Surrogate-model predictions

[ML-estimated HSE06 hybrid DFT] alpha-alumina, carbon on the oxygen site neighboring an oxygen interstitial: binding energy (positive if they attract) (C_O(-1) + O_i(0) → C_O–O_i(-1)) = 2.2 eV
[surrogate HSE06 hybrid DFT] cubic boron arsenide in F-43m, #216, phosphorus on the boron site neighboring an interstitial hydrogen atom: binding energy (positive if they attract) (between neutral defects) = 1.5 eV